# Predictions of a model fitted to DFT for materials that may not exist (not calculations)

Q: What does ML-r²SCAN give for Cu₂SnO₅ (space group P2/c)?
A: The static dielectric constant is 14.6.

Task: estimate the ML-r2SCAN+rVV10 result for YbThSnH₂I₆ (space group R3̄m).
Answer: static dielectric constant 13.1

Q: What does ML-r²SCAN give for BaIrTeO6 (space group P312)?
A: The static dielectric constant is 10.6.

Task: estimate the ML-r²SCAN result for LiCaVSe₄ (space group P6₃).
Answer: static dielectric constant 11.8

Q: What does ML-r2SCAN+U give for AlVO₄ (space group C2/m)?
A: The static dielectric constant is 19.3.

Q: What does ML-r²SCAN give for Li₂VSbO₆ (space group Cm)?
A: The static dielectric constant is 11.3.

Q: What does ML-r²SCAN give for In₇Ga₁₄CoS₂₉ (space group Cc)?
A: The static dielectric constant is 13.2.

Task: estimate the ML-r²SCAN result for NaInGeO₄ (space group Pnma).
Answer: static dielectric constant 7.9